Values estimated by a neural network for known or invented materials (not simulated directly)

ML-r²SCAN run on amorphous Ge20As36Te44 (remark: a learned potential made the glass) finished: static dielectric constant = 20.5